Calculated results with some random noise added

Within approximate r2SCAN, Si diffusing interstitially in polar orthorhombic HfO2 (q=+4) is found to have a migration barrier along [0 0 1] of 1.64 eV.